Estimates for ideal, clean interfaces

Q: What does ML-r2SCAN+rVV10 give for Fm-3m YSe(100) on P42/mnm ZnF2(110) (remark: this method failed a lab check: work of separation)?
A: The W_sep is 1.14 J/m2.

Task: estimate the ML-r2SCAN+rVV10 result for tetragonal Ca4Sb2O (001) deposited on tetragonal LiOH (001).
Answer: W_sep 0.48 J/m2

Q: What does ML-r2SCAN+rVV10 give for cubic TbZn (110) deposited on cubic Ti3AlC (100)?
A: The W_sep is 2.75 J/m2.

Q: What does ML-r2SCAN+rVV10 give for P63/mmc Ho(0001) on F-43m SiC(111)A (remark: this method failed a lab check: work of separation)?
A: The W_sep is 4.46 J/m2.

Q: What does ML-r2SCAN+rVV10 give for a Sr (111) coating on zinc blende-structured SiC (110) (remark: this method failed its lab check)?
A: The W_sep is 2.01 J/m2.

Task: estimate the ML-r2SCAN+rVV10 result for I4/mmm Sm2O2Te(103) on F-43m LiZnP(110).
Answer: W_sep 0.79 J/m2

Task: estimate the ML-r2SCAN+rVV10 result for hexagonal Zr (10-10) deposited on cubic LaSn3 (100).
Answer: W_sep 2.86 J/m2

Task: estimate the ML-r2SCAN+rVV10 result for cubic RbI (100) deposited on rhombohedral KBrO3 (11-20).
Answer: W_sep 0.23 J/m2